Ba2MgSi2O7 (C2/c), K on Ba's site / ML-DFT-HSE06 (remark: further charges may be stable) / E(0/-) - E_VBM: 0.7 eV
C8H20N2O2S (C2/c) / ML-DFT-r2SCAN / compression modulus: 12 GPa
layered perovskite Ca3Ti2O7 / ML-r2SCANh / estimated E_g: 3.9 eV
TiNbSbO6 (Pna21, No. 33) / ML-DFT-HSE06 / estimated E_g: 3.4 eV
BeSnAs2 (I-42d, No. 122), substitutional Nb impurity at the Sn site, in the growth that favours it most / ML-r2SCAN with HSE06 band edges (remark: further charges may be stable) / defect formation energy at mid-gap: 2.2 eV
LiAlCl4 (010) surface (P21/c, No. 14), from the bulk band edges / ML-DFT-HSE06 / ionization potential: 9.0 eV
a-SiO2/a-HfO2 heterostructure with a ternary oxide interlayer of 75 cation% Sm and 25 cation% Na / ML-DFT-r2SCAN (remark: a learned potential made the glass; this method failed a lab check; the HfO2 is largely crystalline) / shift in threshold voltage: -0.87 V
Na2BaSiO4 (010) surface (Pnma, No. 62), from the bulk band edges / ML-DFT-r2SCAN / ionization potential: 4.2 eV
LaGa0.75Sc0.25O3/NaTa0.5Sb0.5O3 on KTa0.75Nb0.25O3(001) / an ML model of a dielectric-dependent hybrid + spin-orbit coupling (remark: this method failed a lab check) / barrier height for holes going from LaGa0.75Sc0.25O3 to NaTa0.5Sb0.5O3: 0.4 eV
Ru3In2Sb5 (I4/mmm) / ML-r2SCAN+rVV10 / modulus of rigidity: 66 GPa
C2H5NaN3O4PS (P-1), N and O on each other's sites, charge: 0 / ML-r2SCAN+rVV10 / energy required to interchange two atoms on nearby lattice sites: 0.7 eV
amorphous In53Mo24Zn23 oxide / ML-DFT-r2SCAN (remark: a learned potential made the glass) / ε(0): 17
Li6AcPuSe6 (R-3, No. 148) / ML-DFT-r2SCAN / modulus of rigidity: 22 GPa
ZnSn2Cl6 (C2/c, No. 15), Cl vacancy, in the growth that favours it most / ML-r2SCAN with HSE06 band edges (remark: further charges may be stable) / defect formation energy at mid-gap: 0.8 eV
Fm-3m TiN(100) on Pm-3m YPd3(111) / ML-r2SCAN+rVV10 (remark: this method failed a lab check) / W_sep: 2.0 J/m^2
GeSi2O6 (111) surface (C2/c, No. 15) / ML-DFT-r2SCAN / ionization potential: 8.1 eV
bilayer TiSe5 / ML-r2SCAN+rVV10 (remark: this method failed a lab check) / work of separation W_sep: 0.29 J/m^2
Sr2BN2Cl (P21/m, No. 11) / ML-DFT-r2SCAN / high-frequency dielectric constant: 3.3
amorphous SiO2/HfO2 with an oxide layer of 75% In and 25% Th / ML-DFT-r2SCAN (remark: a learned potential made the glass; this method failed a lab check; the HfO2 is largely crystalline) / shift in threshold voltage: -0.16 V
Ag2Ga4Al3 (20-1) surface (C2/m, No. 12) / ML-RPBE / H adsorption energy (RPBE): 0.3 eV
I4/mmm Pt2Si(101) on top of P213 FeSi(100) / ML-r2SCAN+rVV10 (remark: this method failed a lab check) / W_sep: 3.2 J/m^2
InGaP2(001)/NbNi3 interface / ML-DFT-r2SCAN / energy per unit interface area: 0.4 J/m^2
InGa3O6 (P-1, No. 2), substitutional N impurity at the O site / ML-r2SCAN with HSE06 band edges (remark: further charges may be stable) / E(+/0) - E_VBM: 1.1 eV
YMg2Ag3 (101) surface (P4/mmm, No. 123) / ML-DFT-r2SCAN / surface formation energy: 1.1 J/m^2